# A fitted model's guesses for materials that may not exist

With ML-r²SCAN+rVV10 with HSE06 band edges, we obtain for the GaS(0001)/CdSnAs2(110) heterointerface a valence offset (film less substrate) of -1.02 eV.
Calculations on Sr at infinite dilution in elemental silver in P6_3/mmc, hexagonal with ML-r²SCAN yield a heat of solution from its element of 0.11 eV.
With ML-r²SCAN, we obtain for Na2MgRh2O6 in C2/m a predicted band gap of 0.00 eV.
Calculations on the O6 Pt1 Sr1 Te1(0001) surface in P312, trigonal (from the bulk band edges) with ML-r²SCAN yield an ionization energy of 3.87 eV.
Calculations on amorphous In0.77Ga0.12Al0.11O1.5 with ML-r²SCAN+rVV10 (remark: a learned potential made the glass) yield a Young's modulus of 111 GPa.
Calculations on SrYBi in Pbam with ML-r²SCAN+rVV10 (remark: without LO-TO splitting) yield a highest zone-center phonon of 153 cm⁻¹.
Calculations on In4 Ni1 Pd1 Pt2 in Amm2, orthorhombic with ML-r²SCAN yield a predicted band gap of 0.00 eV.
With ML-r²SCAN+rVV10, we obtain for amorphous Ba0.45Al0.29Hf0.26O1.405 (remark: a learned potential made the glass) a formation energy of -3.37 eV/atom.